We used a machine-learned model to estimate what the named method would give for every value below; these are not calculations or measurements. Some random noise has been added.

Our surrogate HSE06 hybrid DFT estimate of the binding energy of the complex for neutral defects (positive if bound) for a H atom occupying an O lattice site next to a Nb interstitial defect (H_O–Nb_i) in zircon-type ZrSiO4 is 1.7 eV.
If you need the binding energy for neutral defects (isolated defects minus complex) for a pair made of a S interstitial and a H interstitial in anatase (TiO2), surrogate HSE06 hybrid DFT gives 2.63 eV.
Method: surrogate r2SCAN meta-GGA; property: interfacial dopant segregation energy; structure: the CoSi2 (fluorite type)/SiGe (001) heterointerface hosting a substitutional Al atom (remark: an idealized interface); value: -0.5 eV.
Entry for vanadium on Si's site next to interstitial Ru in diamond cubic Si (Fd-3m): surrogate HSE06 hybrid DFT binding energy (positive if they attract) (between neutral defects) = about 1.8 eV.
According to surrogate r2SCAN meta-GGA, the minimum segregation energy (interface minus semiconductor interior, at the most favourable site) for amorphous Ga0.7La0.3O1.5 on Si (001) with substitutional Zn on the Si site at the interface (remark: an idealized interface; a learned potential made the glass) equals -0.1 eV.
For the segregation energy (negative when the best interface site is more stable than a site inside the semiconductor) for amorphous Mg0.8Al0.2O1.1 on Si (001) with the S-on-Si substitution at the interface (remark: an idealized interface; a learned potential made the glass), the surrogate r2SCAN meta-GGA value is -1.25 eV.
For Y (0001) deposited over F at 1.8 atoms per nm² on YF3 (010) (β-YF3 type) (remark: not checked against measurements), the relaxed film-substrate work of separation at the surrogate r2SCAN meta-GGA level of theory is about 0.7 J/m^2.
Within the surrogate HSE06 hybrid DFT approximation, the binding energy (positive if they attract) (between neutral defects) for F on Si's site next to Li on Ge's site in zinc-blende SiGe (F-43m, an ordered alloy) takes the value about 3.6 eV.
The surrogate r2SCAN meta-GGA prediction for the interfacial dopant segregation energy of AuGa on SiGe (001) with Bi on a host lattice site at the interface (remark: an idealized interface) is -1.15 eV.
Estimated interstitial trapping energy (energy before capture minus energy after, neutral charge states throughout) for the complex formed when the Al_i defect joins a vacancy with one P on neighbouring lattice sites in diamond cubic Si (surrogate HSE06 hybrid DFT): about 6.36 eV.
For a single Ag interstitial at the interface of Si (001) with an overlayer of Pd5B2 (remark: an idealized interface), we find the surrogate r2SCAN meta-GGA interfacial segregation energy (energy at the preferred interface site, taking the semiconductor interior as zero) to be -2.7 eV.
Surrogate r2SCAN meta-GGA bulk-to-interface segregation energy for the Rh2Si (Co2Si type)/Si (111) interface with Ru at an interstitial site (remark: an idealized interface): -2.0 eV.
Next is substitutional Li on the Ge site next to substitutional F on the Si site in zinc-blende SiGe (ordered mixed crystal), where surrogate HSE06 hybrid DFT puts the binding energy of the complex (> 0 is attractive) for neutral pair from neutral constituents at 3.63 eV.
The short answer is that the surrogate HSE06 hybrid DFT interstitial detachment energy (cost of moving the added interstitial far from the cluster, all species neutral) for the defect in diamond cubic Si (Fd-3m) made by adding a single Na interstitial to the vacancy-dopant cluster As4V is 2.4 eV.
